Crystal	Theory	Remark	ρ [g/cm^3]
a-SiAlBON (22.8 at.% Si, 11 at.% Al, 6.9 at.% B, 32.6 at.% O and 26.7 at.% N)	ML-r2SCAN+rVV10	a learned potential made the glass	2.71
a-Ge-Te-Ga-Si (28 at.% Te, 20 at.% Ga and 19 at.% Si, balance Ge)	ML-r2SCAN+rVV10	a learned potential made the glass	5.00
amorphous Ti77P23 oxide	ML-r2SCAN+rVV10	a learned potential made the glass	3.46
amorphous Ta62Hf25Sc13 oxide	ML-r2SCAN+rVV10	a learned potential made the glass	7.77
a-S-Te-Sb-Ge (19 at.% Te, 18 at.% Sb and 10 at.% Ge, balance S)	ML-r2SCAN+rVV10	a learned potential made the glass	4.00
a-Ge-Si-Hf-O (cation ratio Ge:Si:Hf = 49:28:23)	ML-r2SCAN+rVV10	a learned potential made the glass	4.42
amorphous Ta oxynitride with 49% N	ML-r2SCAN+rVV10	a learned potential made the glass	8.52
amorphous Fe-Zr-Si alloy (20 at.% Zr and 8 at.% Si, balance Fe)	ML-r²SCAN	a learned potential made the glass	7.17
a-Sn-Te-Nb (35 at.% Te and 14 at.% Nb, balance Sn)	ML-r2SCAN+rVV10	a learned potential made the glass	6.12
amorphous lanthanum tin bismuth oxide (La<sub>0.89</sub>Sn<sub>0.08</sub>Bi<sub>0.03</sub>O<sub>1.54</sub>)	ML-r2SCAN+rVV10	a learned potential made the glass	6.32
a-IGZO (Zn:In:Ga = 69:19:12)	ML-r2SCAN+rVV10	a learned potential made the glass	5.82
a-BiPbLaON (23.3 at.% Bi, 11.9 at.% Pb, 10.5 at.% La, 37.4 at.% O and 16.8 at.% N)	ML-r2SCAN+rVV10	a learned potential made the glass	7.53
amorphous titanium lead oxide (Ti<sub>0.78</sub>Pb<sub>0.22</sub>O<sub>1.78</sub>)	ML-r2SCAN+rVV10	a learned potential made the glass	5.20
amorphous Ga90B10 oxynitride with 28% N	ML-r2SCAN+rVV10	a learned potential made the glass	4.99
a-Sb-As-S (31 at.% As and 13 at.% S, balance Sb)	ML-r2SCAN+rVV10	a learned potential made the glass	5.51
amorphous Ga32Sb13Te28Se27	ML-r2SCAN+rVV10	a learned potential made the glass	5.24
a-HfAlLaON (22.6 at.% Hf, 9.7 at.% Al, 6.6 at.% La, 44 at.% O and 17.1 at.% N)	ML-r2SCAN+rVV10	a learned potential made the glass	7.77
a-ZrLaON (35.4 at.% Zr, 6.2 at.% La, 14.6 at.% O and 43.7 at.% N)	ML-r2SCAN+rVV10	a learned potential made the glass	5.65
a-Si-Hf-Ti-O (cation ratio Si:Hf:Ti = 63:29:8)	ML-r2SCAN+rVV10	a learned potential made the glass	4.14
a-SiBON (35.2 at.% Si, 2.6 at.% B, 37.9 at.% O and 24.3 at.% N)	ML-r2SCAN+rVV10	a learned potential made the glass	2.55
amorphous W-Al-P alloy (44 at.% Al and 5 at.% P, balance W)	ML-r²SCAN	a learned potential made the glass	11.37
amorphous tantalum yttrium titanium oxide (Y/(Ta+Y+Ti) = 0.41, Ti/(Ta+Y+Ti) = 0.04)	ML-r2SCAN+rVV10	a learned potential made the glass	6.95
amorphous Al63Ge25P7Si5 oxide	ML-r2SCAN+rVV10	a learned potential made the glass	3.44
amorphous silicon bismuth oxide (Si<sub>0.83</sub>Bi<sub>0.17</sub>O<sub>1.915</sub>)	ML-r2SCAN+rVV10	a learned potential made the glass	3.32